1. Ba1 Cd1 F6 Li2 [R3, No. 146]: ML-r2SCAN+U electron effective mass me* along the c direction 0.7 m_e
2. CrSnTaO6 [P42nm]: ML-r2SCAN electron effective mass me* along the c direction 1.3 m_e
3. hilgardite-type Eu2B5O9Br: ML-r2SCAN electron effective mass me* along the c direction 0.6 m_e
4. S2 Sn1 Sr1 [R-3m, No. 166]: ML-r2SCAN+rVV10 electron effective mass me* along the c direction 0.6 m_e
5. Bi1 Cd1 Na1 O4 [Imma, No. 74]: ML-r2SCAN electron effective mass me* along the c direction 0.3 m_e
6. BaSm2In2O7 [P42/mnm]: ML-r2SCAN electron effective mass me* along the c direction 0.4 m_e
7. Ag1 Cl6 Th1 Tl1 [P-31c, No. 163]: ML-r2SCAN+rVV10 electron effective mass me* along the c direction 19 m_e
8. antimony telluride [Pnma, No. 62]: ML-r2SCAN+rVV10 electron effective mass me* along the c direction 0.6 m_e
9. Ba3 O21 Pt4 Ta4 [C2/c, No. 15]: ML-r2SCAN electron effective mass me* along the c direction 0.9 m_e
10. Br1 F1 Li2 [P3m1, No. 156]: ML-r2SCAN+rVV10 electron effective mass me* along the c direction 0.5 m_e
11. Rb2TiTeO6 [R3]: ML-r2SCAN electron effective mass me* along the c direction 6 m_e
12. PdHf11N16 [P2]: ML-r2SCAN electron effective mass me* along the c direction 3 m_e
13. As2 Ba1 Sn1 [I-42d, No. 122]: ML-r2SCAN+rVV10 electron effective mass me* along the c direction 0.3 m_e
14. Al1 Be2 N4 P1 [I-4, No. 82]: ML-r2SCAN electron effective mass me* along the c direction 0.5 m_e
15. RbGdCdSe3 [Cmcm]: ML-r2SCAN+rVV10 electron effective mass me* along the c direction 5 m_e
16. Al1 F6 Rb1 Sr1 [P312, No. 149]: ML-r2SCAN electron effective mass me* along the c direction 0.6 m_e